Learned estimates of DFT results for possibly hypothetical materials (not simulated directly).

Q: What does ML-r2SCAN+rVV10 give for the TaN(101̄0) [P6̄m2]/rhombohedral Ba₂NF(011̄2) interface (remark: this method failed a lab check)?
A: The separation work is 0.97 J/m².